Surrogate-model predictions for known or invented materials (not simulated directly)

[ML-r2SCAN+rVV10 with HSE06 band edges] I-42d AgAlS2(101) on Cmcm DyCl3(010) (remark: 4f levels left out): valence-band offset (AgAlS2 minus DyCl3) = 2.24 eV
[ML-r2SCAN+rVV10 with HSE06 band edges] Pm-3m KMgF3(100) on F-43m CdS(100): valence-band offset (KMgF3 minus CdS) = -3.55 eV